# A fitted model's guesses (not calculations)

[ML-r2SCAN] tetragonal Y4Cu2Zn3 (P4/mbm): plasma energy = 3.09 eV
[ML-r2SCAN] Tc3Os on amorphous ZrO2 with 4.5 O/nm² between them (remark: a learned potential made the glass): rigid work of separation = 2.78 J m⁻²
[ML-DD-RSH-CAM] Cd3SiO5 (P4/nmm), In on Cd's site (remark: further charges may be stable): (+/0) level relative to the valence band maximum = 3.68 eV
[ML-HSE06 + SOC] Hg0.25Mg0.75S0.375Se0.3125Te0.3125/In0.5625Al0.4375As0.5625Sb0.4375 on InAs(001) (remark: this method failed a lab check): conduction band offset Ec(In0.5625Al0.4375As0.5625Sb0.4375) − Ec(Hg0.25Mg0.75S0.375Se0.3125Te0.3125) = 0.09 eV
[ML-r2SCAN with HSE06 band edges] trigonal InSiO3 (P-31m), C_O (remark: further charges may be stable): (+/0) level relative to the valence band maximum = 1.62 eV
[ML-HSE06] orthorhombic CoPO4 (cobalt(III) phosphate) (Cmcm): high-frequency dielectric constant = 4.21
[ML-r2SCAN+rVV10] rhombohedral Pt2Te3(0001) grown on rhombohedral MgAl2Se4(0001) (remark: this method failed a lab check): separation work = 0.26 J m⁻²
[ML-HSE06] rhombohedral Sr3WO6 (tristrontium tungstate) (R-3), O_i (remark: further charges may be stable): (+/0) level relative to the valence band maximum = 1.35 eV
[ML-r2SCAN] trigonal Fr2LiGaF6 (P-3m1) (remark: without LO-TO splitting): top zone-centre optical mode = 565 cm^-1
[ML-r2SCAN] tetragonal Mn2Pd3Pb (P4/nmm): plasma energy = 3.76 eV
[ML-r2SCAN+rVV10 with HSE06 band edges] 1L MoTe2 in contact with VTe2 (remark: this method failed a lab check): n-type SBH = 1.02 eV
[ML-r2SCAN+rVV10 with HSE06 band edges] cubic TiCoSb(110)/half-Heusler NdPdBi(110) (remark: 4f levels left out): valence band offset Ev(TiCoSb) − Ev(NdPdBi) = -0.83 eV
[ML-r2SCAN+rVV10] non-crystalline germanium boron oxide (B/(Ge+B) = 0.16) (remark: a learned potential made the glass): Young's modulus E = 41.1 GPa
[ML-r2SCAN] trigonal RhPt7Cu4 (P-3m1): plasma energy = 6.52 eV
[ML-r2SCAN+rVV10 with HSE06 band edges] hexagonal CaIn2P2(0001) contacted by cubic Ir(111) (remark: this method failed a lab check): n-type SBH = 1.20 eV
[ML-r2SCAN] FeCoAl (P-3m1): shear modulus of elasticity = 98 GPa